Machine-learning estimates, not calculations

crystal & method & remark & work of separation [J/m²] \\
\hline
sodium magnesium fluoride (010) covered by HfMo2 (100) & surrogate r2SCAN+rVV10 & this method failed a lab check: work of separation & 1.3 \\
titanium aluminide (101) covered by niobium monoboride (010) & surrogate r2SCAN+rVV10 & - & 4.02 \\
calcium hydride (001) covered by cadmium fluoride (110) & surrogate r2SCAN+rVV10 & - & 1.38 \\
titanium dioxide (100) [P42/mnm] covered by germanium monosulfide (100) & surrogate r2SCAN+rVV10 & - & 0.32 \\
Hf3AlN (021) covered by titanium (0001) & surrogate r2SCAN+rVV10 & - & 4.21 \\
Bi2Al4O9 (001) covered by Bi2Te2S (0001) & surrogate r2SCAN+rVV10 & - & 0.22 \\
scandium chloride (0001) covered by VIr3 (111) & surrogate r2SCAN+rVV10 & this method failed a lab check: work of separation & 0.32 \\
nickel monoaluminide (110) coating on Sr-ended strontium hafnate (101) & surrogate r2SCAN+rVV10 & this method failed a lab check: a work of adhesion's change between two substrates & 1.31 \\
tin (100) coating on Si-ended trimolybdenum silicide (110) & surrogate r2SCAN+rVV10 & this method has passed no lab check, and failed one on pairs that react & 1.48 \\
silver aluminum selenide (110) covered by NbAu2 (10-11) & surrogate r2SCAN+rVV10 & this method failed a lab check: work of separation & 1.52 \\
NbAu2 (10-11) covered by tungsten mononitride (0001) & surrogate r2SCAN+rVV10 & - & 4.68 \\
body-centered cubic tungsten (111) covered by TiIr3 (100) & surrogate r2SCAN+rVV10 & - & 5.61 \\
chrome carbide (101) covered by body-centered cubic tungsten (100) & surrogate r2SCAN+rVV10 & - & 5.54 \\
zinc (0001) coating on lanthanum aluminate (11−20) & surrogate r2SCAN+rVV10 & this method failed a lab check: a work of adhesion's change between two substrates & 0.79 \\
copper antimony disulfide (001) covered by NbAu2 (10-10) & surrogate r2SCAN+rVV10 & this method failed a lab check: work of separation & 2.87 \\
distrontium germanide (001) covered by tetragonal molybdenum dioxide (100) & surrogate r2SCAN+rVV10 & this method failed a lab check: work of separation & 1.52 \\